Surrogate-model predictions

ML-estimated HSE06 predicts that F on O's site next to interstitial Ni in monoclinic HfO2 (space group P21/c) (remark: shallow levels aren't counted) has an energy of the 0/-1 transition above the valence band top of 5.06 eV.

estimated HSE06 gives Ta occupying one Al site directly beside one Zr atom in place of a host Al atom in θ-Al2O3 an energy gain upon Ta_Al(+1) + Zr_Al(+1) → Ta_Al–Zr_Al(+2) of -0.19 eV.

estimated HSE06 predicts that Be on Si's site next to interstitial N in 4H-SiC (space group P63mc) (remark: shallow levels aren't counted) has a ε(+2/+1) referenced to the valence band edge of 0.13 eV.